Estimates for ideal, clean interfaces

Fm-3m Ag(100) on R-3m NaErS2(0001) was studied in surrogate r²SCAN+rVV10 (remark: this method failed a lab check: work of separation), where its separation work equals 0.36 J/m².

TiAl (101) grown on Ru7B3 (0001) was studied in surrogate r²SCAN+rVV10, where its separation work equals 5.34 J/m².

Within surrogate r²SCAN+rVV10, the interface between Mg (0001) and Al-ended V2AlC (0001) (remark: this method has passed no lab check, and failed one on pairs that react) is found to have an ideal work of separation (W_sep) of 1.68 J/m².

Tc (0001) grown on SrMg (100) was studied in surrogate r²SCAN+rVV10, where its separation work equals 2.43 J/m².

Within surrogate r²SCAN+rVV10, As (0001) grown on Bi2O2Se (101) (remark: this method failed a lab check: work of separation) is found to have a separation work of 0.35 J/m².

Ga (100) grown on SrMg2As2 (0001) was studied in surrogate r²SCAN+rVV10 (remark: this method failed a lab check: work of separation), where its separation work equals 1 J/m².

Co2Si (001) grown on Ag2O (100) was studied in surrogate r²SCAN+rVV10 (remark: this method failed a lab check: work of separation), where its separation work equals 3.2 J/m².

Within surrogate r²SCAN+rVV10, GaGeTe (0001) grown on CaI2 (0001) is found to have a separation work of 0.17 J/m².

P4/nmm PrSF(001) on I-43m Ca4Al6O13(100) was studied in surrogate r²SCAN+rVV10, where its separation work equals 0.86 J/m².

PdCu3 (100) grown on YRh2 (100) was studied in surrogate r²SCAN+rVV10, where its separation work equals 3.57 J/m².

Rh2P (111) grown on Ag (111) was studied in surrogate r²SCAN+rVV10, where its separation work equals 2.2 J/m².

Within surrogate r²SCAN+rVV10, TaO2 (100) grown on AlF3 (10-14) (remark: this method failed a lab check: work of separation) is found to have a separation work of 2.04 J/m².

Within surrogate r²SCAN+rVV10, Ti3InN (100) grown on BP (110) (remark: this method failed a lab check: work of separation) is found to have a separation work of 2.77 J/m².

LaCd (110) grown on Li (100) was studied in surrogate r²SCAN+rVV10, where its separation work equals 1.19 J/m².

MgAu (100) grown on TaC (100) was studied in surrogate r²SCAN+rVV10, where its separation work equals 2.66 J/m².

Within surrogate r²SCAN+rVV10, Nb (110) grown on Pt2Si (112) is found to have a separation work of 4.19 J/m².